Estimated by a model fitted to DFT

Crystal & Symmetry & Case & Functional & Result \\
\hline
diamond-cubic germanium & - & complex of a vanadium interstitial defect and a sodium interstitial defect & estimated DFT-HSE06 & binding energy of the complex (Fermi level at the conduction band minimum, energy released on pairing) 0.47 eV \\
4H-SiC & - & Ga on C's site next to interstitial F & ML-HSE06 & binding energy with pair and constituents neutral 2.29 eV \\
fluorite CeO2 & - & Ge_Ce-Sc_Ce pair & ML-HSE06 & charge-conserving binding energy for Ge_Ce(+1) + Sc_Ce(+1) → Ge_Ce–Sc_Ce(+2) 0.6 eV \\
wurtzite GaN & - & substitutional W on the Ga sublattice next to interstitial H & ML-HSE06 & fixed-charge binding energy (q = +4) -1.2 eV \\
Hf0.5Zr0.5O2 in hafnia's polar orthorhombic form, with Hf and Zr in alternate (001) planes & - & vacant O site adjacent to substitutional Be on the Zr site & estimated HSE06 & binding energy (positive if they attract) (Fermi level at the host's own trapped hole's level) 1.17 eV \\
monoclinic HfO2 & - & Cu at a Hf site next to interstitial Li & ML-predicted HSE06 & Fermi-level-dependent binding energy at the host's own trapped hole's level 0.47 eV \\
β-Ga2O3 & C2/m & Re substitutional on Ga next to a vanadium interstitial & ML-HSE & binding energy (positive if they attract) (Re_Ga(+1) + vanadium_i(+2) → Re_Ga–vanadium_i(+3)) -0.59 eV \\
InGaZnO4 & P2/m & complex of substitutional Mg on the In sublattice and P at a Zn site, an ordered alloy & ML-HSE06 & complex binding energy, Mg_In(-1) + P_Zn(+3) → Mg_In–P_Zn(+2) 0.97 eV \\
hexagonal La2O3 & - & Ti at a site normally held by La directly beside a single Ti atom replacing La & ML-HSE06 & binding energy (positive if they attract) (Ti_La(-1) + Ti_La(-1) → Ti_La–Ti_La(-2)) 0.22 eV \\
wurtzite BeO & - & indium in place of one beryllium atom beside an I_O substitution & ML-predicted HSE06 & neutral binding energy 3.28 eV \\
zinc-blende GaAs & - & Se on the As sublattice with an empty Ga lattice site as its nearest neighbour & surrogate HSE06 & binding energy (positive if they attract) (between neutral defects) 2.01 eV \\
alpha-quartz SiO2 & - & P replacing a Si atom paired with a Li_i interstitial & ML-predicted HSE06 & binding energy with the Fermi level at the conduction band's bottom 0.44 eV \\
monoclinic ZrO2 & - & Cu replacing a Zr atom paired with substitutional Ge on the Zr sublattice & ML-HSE06 & binding energy for all-neutral constituents 0.64 eV \\
rutile GeO2 & P42/mnm & nearest-neighbor pair of Si in place of one Ge atom and Al substituting for Ge & estimated HSE06 & energy lowering upon pairing, Al_Ge(-1) + Si_Ge(0) → Al_Ge–Si_Ge(-1) 0 eV \\
h-BN & P63/mmc & Si substituting for B next to substitutional Ag on the B site & surrogate HSE06 & neutral-state association energy 3.3 eV \\
β-Si3N4 & - & first-neighbour pair formed by the As_N substitutional defect and a single Y atom replacing Si & ML-predicted HSE06 & binding energy (positive if they attract) (As_N(+1) + Y_Si(0) → As_N–Y_Si(+1)) 1.99 eV \\
MgO & Fm-3m & Be on Mg's site next to interstitial K & ML-HSE06 & binding energy at E_F = mid-gap 0.51 eV \\
sapphire (Al2O3) & - & Sn on Al's site next to interstitial Ni & ML-predicted HSE06 & pair binding energy for a Fermi level at mid-gap 0.21 eV \\
cubic InP & F-43m & single K atom replacing In in the first coordination shell of the Na interstitial & estimated HSE06 & association energy for K_In(-2) + Na_i(+1) → K_In–Na_i(-1) 0.81 eV \\
zinc-blende SiGe & - & first-neighbour pair formed by O at an interstitial site and a single Sr atom replacing Ge, an ordered alloy & ML-predicted HSE06 & binding energy (positive if they attract) (Sr_Ge(-2) + O_i(0) → Sr_Ge–O_i(-2)) 0.45 eV \\
C & Fd-3m & vanadium in an interstitial position complexed with a Ge substitutional & surrogate HSE06 hybrid DFT & binding energy (positive if they attract) (Ge_C(0) + vanadium_i(0) → Ge_C–vanadium_i(0)) 0.85 eV \\
rhombohedral LaAlO3 & R-3c & Sn occupying one Al site directly beside Cd substituting for La & ML-HSE06 & neutral-state association energy 4.75 eV \\